Predictions of a model fitted to DFT for real and hypothetical materials (not calculations):

With ML-DFT (r2SCAN), we obtain for the cubic Pd1 Sb1 (111) surface (Pm-3m) a vacuum work function of 4.7 eV.
Calculations on ScZn (Pm-3m) with ML-DFT (r2SCAN) (remark: without LO-TO splitting) yield a maximum zone-center phonon frequency (no LO-TO splitting) of 201 cm-1.